# Approximate values from a learned model for real and hypothetical materials

Compound, Symmetry, System, Functional, Migration barrier [eV]
orthorhombic Pb2As3O6Cl, "Pnma, orthorhombic", "diffusion of interstitial As, ion charge: 2, path: the easiest", ML-r²SCAN on a learned potential's paths, 0.5
monoclinic CuLu3O5, "P21/c, monoclinic", "diffusion of interstitial O, ion charge: 2, path: the easiest", ML-r²SCAN on a learned potential's paths, 0.9
trigonal Mn6O, "P-31c, trigonal", "migration of the O vacancy, path: the easiest", ML-r²SCAN on a learned potential's paths, 1.6
monoclinic Ge6Bi6As4Se6O9, "Cc, monoclinic", "migration of the O vacancy, ion charge: -2, path: the easiest", ML-HSE06 on a learned potential's paths, 0.7
hexagonal SnTi4C3, "P63/mmc, hexagonal", "migration of the C vacancy, path: the easiest", ML-r²SCAN on a learned potential's paths, 3.7
NAlSn, P4/nmm, "N migration by the vacancy mechanism, path: the easiest", ML-r²SCAN on a learned potential's paths, 2.0
tetragonal ordered In0.5Al0.5Sb, "I-42d, tetragonal", "migration of the Al vacancy, ion charge: 3, path: the easiest", ML-r²SCAN+rVV10 on a learned potential's paths, 1.8
cubic La2Ti2O7 (lanthanum dititanate), "Fd-3m, cubic", "migration of the O vacancy, ion charge: -2, path: the easiest", ML-r²SCAN on a learned potential's paths, 0.4